ML-DFT (r2SCAN) predicts that tetragonal Rh4ZrSr2As3 in No. 115 has a maximum plasma frequency of 2.70 eV.
ML-DFT (r2SCAN) gives YNb2Mn9 in Amm2 a maximum plasma frequency of 1.21 eV.